Estimated by a model fitted to DFT

We ran ML-r2SCAN on the Pt interstitial in the 0 charge state in In2O3 (bixbyite) and found that its migration barrier is 1.39 eV.
When Na on B's site next to interstitial Cu in bulk hexagonal BN is calculated with ML-estimated HSE06 (remark: shallow levels aren't counted), the 0/-1 level, VBM-referenced is 2.23 eV.
We ran ML-estimated HSE06 on a nearest-neighbor pair of substitutional O on the Se sublattice and a B atom occupying a W site in bulk 2H-WSe2 (remark: shallow levels aren't counted) and found that its ε(-2/-3) referenced to the valence band edge is 1.14 eV.
When a Ni_i interstitial beside Ag at a Ti site in anatase TiO2 is calculated with ML-estimated HSE06 (remark: shallow levels aren't counted), the E(-1/-2) − E_VBM is 2.71 eV.
When Cl on O's site next to Li on Mg's site in MgO [Fm-3m] is calculated with ML-predicted HSE06, the binding energy (positive if they attract) (between neutral defects) is 7.17 eV.
We ran ML-HSE06 on a Ga_i interstitial beside Ta replacing a Ga atom in wurtzite GaN [P63mc] (remark: shallow levels aren't counted) and found that its +5/+3 level relative to the VBM is 0.92 eV.
We ran surrogate HSE06 on the first-neighbour pair formed by interstitial F and an extra N atom between lattice sites in monoclinic HfO2 and found that its association energy for F_i(-1) + N_i(-1) → F_i–N_i(-2) is 0.18 eV.
When interstitial Cr next to interstitial Fe in monoclinic ZrO2 is calculated with ML-estimated HSE06 (remark: shallow levels aren't counted), the +6/+5 ionization level above the VBM is 1.24 eV.